Values estimated by a neural network (not calculations):

ML-DFT-r2SCAN run on CaLaZnGe in #216, neutral Ca monovacancy (V_Ca), in the calcium-rich limit finished: formation energy E_f = 1.09 eV
ML-DFT-r2SCAN run on Sc3Ta2Ti2Ru3 in #43, neutral Ti monovacancy (V_Ti), in the titanium-rich limit finished: formation energy E_f = 2.45 eV